At the ML-r²SCAN+rVV10 level, a ZnSe(110)/Tb2O2Te(102) stack (remark: this method failed a lab check) shows a work of separation W_sep of 0.6 J m-2.